Calculated results with some random noise added

m-HfO2, Ca_Hf-Ta_Hf / approximate DFT-HSE06 (remark: the host may rearrange around Ca_Hf–Ta_Hf(+1)) / (+/−) level relative to the valence band maximum 0.75 eV